Estimates, from a fitted model

For each compound: ML-estimated band-gap energy [electron-volts]; ML-estimated formation enthalpy [eV/atom]; ML-estimated coefficient of thermal conductivity [W/(m K)]; ML-estimated volume per atom [Å³]
As5Ba4NaSrTi, 0.82, -1.2, 0.76, 31
europium barium oxide Eu0.8Ba0.2O, 1.20, -3.1, 1.84, 17.7
indium gallium silver sulfide InGaAg2S4 (space group No. 122), 2.22, -0.58, 1.04, 23
Al2HgS6Si, 3.23, -1.0, 0.99, 22
tellurium tetrabromide, 2.41, -0.39, 0.54, 35
Co6SiP6Cl2O22, 3.98, -2.2, 2.77, 12.1
AlNdO2S, 4.14, -3.2, 6.3, 14.4
TeBr2, 1.91, -0.32, 0.97, 34
NaAuSe4, 1.39, -0.33, 0.98, 26
Tm4Ge3Se6O6, 2.21, -2.2, 1.91, 19.1
Ge1.01Hf0.0096Sn0.0004Al0.01Te, 0.68, -0.21, 1.64, 27
Ca4Ge2MnMo2O13, 2.05, -2.6, 2.96, 12.2
Al0.99Ge0.01Se, 2.33, -1.0, 10.6, 24
CrS4Sb, 1.01, -0.51, 2.43, 20
Cu0.55Ga0.2Ge0.8S2, 2.02, -0.50, 1.97, 20
CdS0.54Se0.46, 2.01, -0.76, 6.3, 26